Sr2Au6Si3 [P-62m, No. 189]
functional: ML-r2SCAN
D(EF) with spin-orbit interaction: 0.405 per eV per atom

Cs8HI3Cl4 [R-3m]
functional: ML-r²SCAN with spin–orbit coupling
spin-splitting energy ΔE (VB): 0.00 meV